| formula | method | unrelaxed work of separation [J/m²] |
|---|---|---|
| ML BiOCl supported on TiS$_{2}$ | ML-r²SCAN+rVV10 | 0.22 |
| ML α-In$_{2}$Se$_{3}$ (tetrahedral In down) supported on NbN(100) | ML-r²SCAN+rVV10 | 1.47 |
| monolayer PtTe2 on Nb2CS2 | ML-r²SCAN+rVV10 | 0.36 |
| ML GeSe supported on Pd(111) | ML-r²SCAN+rVV10 | 2.26 |
| ML GaSe supported on CuZn(110) | ML-r²SCAN+rVV10 | 0.35 |
| ML Bi$_{2}$Te$_{3}$ supported on PdTe$_{2}$ | ML-r²SCAN+rVV10 | 0.30 |
| ML InSe supported on VTe$_{2}$ | ML-r²SCAN+rVV10 | 0.25 |
| ML MoS$_{2}$ supported on NbN(100) | ML-r²SCAN+rVV10 | 1.23 |